{"compound": "MnTi2S6", "space_group": "C2/m", "method": "ML-r²SCAN+rVV10", "largest gap in the phonon spectrum [cm^-1]": 0}
{"compound": "orthorhombic Cd4SeSO2", "space_group": "Cmc21", "method": "ML-DFT-r2SCAN", "largest gap in the phonon spectrum [cm^-1]": 56}
{"compound": "Cs3Ga3H24N14", "space_group": "Ima2", "method": "ML-r²SCAN+rVV10", "largest gap in the phonon spectrum [cm^-1]": 1631}
{"compound": "cubic Fe4MnZnO8", "space_group": "F-43m", "method": "ML-r²SCAN+U", "largest gap in the phonon spectrum [cm^-1]": 10}